Calculated results with some random noise added

| Formula | Space group | Case | Method | Pair binding energy ((Zr_Al-Zr_Al) (q = -2) from Zr_Al (q = -1) + Zr_Al (q = -1), isolated defects minus complex) [eV] |
|---|---|---|---|---|
| wurtzite AlN | P63mc | Zr on Al's site next to Zr on Al's site | approximate HSE | 1.42 |